Estimated by a model fitted to DFT

ML-predicted r2SCAN+rVV10 gives a film of HfSi₂ (010) [Cmcm] on Cs₂SnCl₆ (111) [Fm-3m] (remark: this method failed a lab check: work of separation) a work of separation of 1.7 J/m².